These calculated values have been blurred a little, so none is exact

3C-silicon carbide (#216), interstitial He diffusion, charge state 0
functional: approximate HSE
migration energy (E_m) for three-dimensional transport: 1.66 eV

BN (F-43m), Au migration by the interstitial mechanism, zinc-blende, charge -1
functional: approximate r²SCAN
migration energy (E_m) for three-dimensional transport: 5.92 eV

rocksalt magnesium oxide (#225), interstitial Au diffusion, charge state +1
functional: approximate HSE
migration energy (E_m) for three-dimensional transport: 0.32 eV

zincblende gallium antimonide (#216), vacancy-mediated Mg diffusion on the Ga sublattice, charge state -4
functional: approximate r²SCAN
remark: The guest and the vacancy have formal charges of one sign, so they may repel, and be kept together only by the definition; In r2SCAN a form with the empty site further from the guest, or the host further rearranged, lies up to 0.1 eV below the lowest compact form; The r2SCAN search in 128 sites also met a path whose top is at only about 1.6 eV
migration energy (E_m) for three-dimensional transport: 1.99 eV

zincblende indium phosphide (#216), interstitial Li diffusion, charge state +1
functional: approximate r²SCAN
migration energy (E_m) for three-dimensional transport: 1.25 eV

bcc tungsten (#229), interstitial N diffusion
functional: approximate r²SCAN
migration energy (E_m) for three-dimensional transport: 0.63 eV

zincblende boron arsenide (#216), interstitial Ge diffusion, charge state 0
functional: approximate r²SCAN
migration energy (E_m) for three-dimensional transport: 2.1 eV

corundum aluminum oxide (#167), interstitial Ag diffusion, charge state +1
functional: approximate r²SCAN
ΔE_m for migration in the (0 0 1) plane: 1.51 eV